# ML estimates (not calculations)

AlAs/GaP on GaAs(001)
functional: ML-HSE06+SOC
remark: this method failed a lab check
CBO (GaP relative to AlAs): -0.07 eV